{"formula": "HgZnS2", "sg": "I-42d", "xc": "ML-DFT (r2SCAN)", "highest longitudinal phonon frequency at gamma [cm-1]": 321}
{"formula": "La2TeO6", "sg": "P2_12_12_1", "xc": "ML-DFT (r2SCAN)", "highest longitudinal phonon frequency at gamma [cm-1]": 733}
{"formula": "magnesium palladium oxide (MgPdO3)", "sg": "R-3", "xc": "ML-r²SCAN+U", "highest longitudinal phonon frequency at gamma [cm-1]": 676}
{"formula": "indium scandium fluoride (InScF6)", "sg": "C2/m", "xc": "ML-r²SCAN+rVV10", "highest longitudinal phonon frequency at gamma [cm-1]": 671}
{"formula": "β-ZrNBr", "xc": "ML-r²SCAN+rVV10", "highest longitudinal phonon frequency at gamma [cm-1]": 696}
{"formula": "CeFe2O4Cl", "sg": "P-1", "xc": "ML-r²SCAN+U", "highest longitudinal phonon frequency at gamma [cm-1]": 686}
{"formula": "KTa4N7", "sg": "Pnma", "xc": "ML-DFT (r2SCAN)", "highest longitudinal phonon frequency at gamma [cm-1]": 998}
{"formula": "rubidium gold selenide (RbAu3Se2)", "sg": "P-3m1", "xc": "ML-r²SCAN+rVV10", "highest longitudinal phonon frequency at gamma [cm-1]": 242}
{"formula": "Ag2MnGeS4", "sg": "Pmn21", "xc": "ML-DFT (r2SCAN)", "highest longitudinal phonon frequency at gamma [cm-1]": 394}
{"formula": "BaLu6HfSc2O15", "sg": "P1", "xc": "ML-DFT (r2SCAN)", "highest longitudinal phonon frequency at gamma [cm-1]": 699}
{"formula": "barium strontium calcium selenide (BaSr2CaSe4)", "sg": "P2/m", "xc": "ML-r²SCAN+rVV10", "highest longitudinal phonon frequency at gamma [cm-1]": 222}
{"formula": "iron titanium tin oxide (FeTiSnO6)", "sg": "Cm", "xc": "ML-r²SCAN+U", "highest longitudinal phonon frequency at gamma [cm-1]": 773}
{"formula": "rubidium potassium manganese fluoride (Rb2KMnF6)", "sg": "I4/mmm", "xc": "ML-r²SCAN+U", "highest longitudinal phonon frequency at gamma [cm-1]": 608}
{"formula": "MgGa4P4S", "sg": "R3m", "xc": "ML-DFT (r2SCAN)", "highest longitudinal phonon frequency at gamma [cm-1]": 429}
{"formula": "InAl2Sb3", "sg": "Pmmn", "xc": "ML-r²SCAN+rVV10", "highest longitudinal phonon frequency at gamma [cm-1]": 346}
{"formula": "barium titanium nitride (BaTiN2)", "sg": "P4/nmm", "xc": "ML-DFT (r2SCAN)", "highest longitudinal phonon frequency at gamma [cm-1]": 794}
{"formula": "MgOCl", "sg": "Pmmn", "xc": "ML-r²SCAN+U+rVV10", "highest longitudinal phonon frequency at gamma [cm-1]": 801}
{"formula": "Ti(NH2)2F2", "sg": "C2/m", "xc": "ML-r²SCAN+rVV10", "highest longitudinal phonon frequency at gamma [cm-1]": 3602}
{"formula": "BaMgZrAl8O16", "sg": "Cm", "xc": "ML-DFT (r2SCAN)", "highest longitudinal phonon frequency at gamma [cm-1]": 925}
{"formula": "beryllium zinc iridium bromide (Be2ZnIr3Br18)", "sg": "Cc", "xc": "ML-r²SCAN+U", "highest longitudinal phonon frequency at gamma [cm-1]": 517}
{"formula": "copper cadmium oxide (CuCd4O5)", "sg": "C2/c", "xc": "ML-r²SCAN+U", "highest longitudinal phonon frequency at gamma [cm-1]": 524}
{"formula": "Sr2ZrO4", "sg": "Imma", "xc": "ML-DFT (r2SCAN)", "highest longitudinal phonon frequency at gamma [cm-1]": 652}
{"formula": "Ge3PdO8", "sg": "R-3m", "xc": "ML-r²SCAN+U+rVV10", "highest longitudinal phonon frequency at gamma [cm-1]": 738}
{"formula": "SrZnGe9PO13", "sg": "P2_1", "xc": "ML-DFT (r2SCAN)", "highest longitudinal phonon frequency at gamma [cm-1]": 925}